Estimated by a model fitted to DFT

- bixbyite In2O3 [Ia-3], W_In-Cl_i pair: ML-predicted HSE06 (remark: shallow levels aren't counted) +3/+2 transition level relative to the CBM (downward) 0.22 eV